Surrogate-model predictions

crystal; functional; remark; result
R-3m potassium lutetium sulfide (10-14) on top of P6_3/m silicon nitride (10-10); ML-predicted r2SCAN+rVV10; -; work of separation per unit area 1.4 J m⁻²
P6_3/mmc holmium(10-10) on top of Pnma Pt3Ge2(100); ML-predicted r2SCAN+rVV10; -; work of separation per unit area 4.2 J m⁻²
P6_222 niobium digermanide (10-11) on top of Im-3m chromium(110); ML-predicted r2SCAN+rVV10; -; work of separation per unit area 3.4 J m⁻²
Pmmn TaNi3(010) on top of P6_3/mmc ruthenium(10-10); ML-predicted r2SCAN+rVV10; -; work of separation per unit area 5.3 J m⁻²
P63/mcm Ti5Si3(10-10) on Pm-3n Nb3Ge(100); ML-predicted r2SCAN+rVV10; -; work of separation per unit area 4 J m⁻²
Cmcm SrSn(010) on P4/mmm NbRu(101); ML-predicted r2SCAN+rVV10; -; work of separation per unit area 2 J m⁻²
Ba(110) on Na2O(111) (antifluorite structure); ML-predicted r2SCAN+rVV10; this method failed a lab check: a work of adhesion's change between two substrates; interface separation energy 0.4 J m⁻²
film of ruthenium aluminide (110) on Si-terminated cobalt monosilicide (111); ML-predicted r2SCAN+rVV10; this method has passed no lab check, and failed one on pairs that react; interface separation energy 4 J m⁻²
Pm-3m nickel monoaluminide (110) on top of Pnma PbBi2S4(001); ML-predicted r2SCAN+rVV10; this method failed a lab check: work of separation; work of separation per unit area 1.5 J m⁻²
I4/mcm dicobalt boride (101) on top of R-3m RbYS2(0001); ML-predicted r2SCAN+rVV10; this method failed a lab check: work of separation; work of separation per unit area 0.3 J m⁻²
P4/mbm V3B2(201) on top of Pnma yttrium scandate (001); ML-predicted r2SCAN+rVV10; this method failed a lab check: work of separation; work of separation per unit area 2.8 J m⁻²
Cmcm Hf3AlN(001) on top of I4/mcm dicobalt boride (101); ML-predicted r2SCAN+rVV10; -; work of separation per unit area 4.3 J m⁻²
Pm-3n Nb3Au(100) on top of Pm-3m ScPd3(100); ML-predicted r2SCAN+rVV10; -; work of separation per unit area 4 J m⁻²
Pm-3m HoTl(111) on top of R-3c lanthanum aluminate (0001); ML-predicted r2SCAN+rVV10; this method failed a lab check: work of separation; work of separation per unit area 1.6 J m⁻²